1. Sc(0001) on MgWO4(−111) (wolframite structure): ML-r²SCAN+rVV10 with HSE06 band edges electron Schottky barrier 0.63 eV
2. CaZr$_{0.5}$Ge$_{0.5}$O$_3$/AgNbO$_3$ interface, coherently strained to (001)-oriented LaScO$_3$: an ML model of a dielectric-dependent hybrid+SOC (remark: this method failed a lab check) VBO (first layer relative to the second layer) -1.28 eV
3. Lu$_3$Si$_5$/c-BN(001) Schottky junction: ML-r²SCAN γ$_{int}$ 2.93 J/m^2
4. C$_4$H$_{14}$Cl$_2$N$_2$OV(0 1 0) slab (C2/c, monoclinic): ML-r²SCAN+rVV10 ionization energy 4.55 eV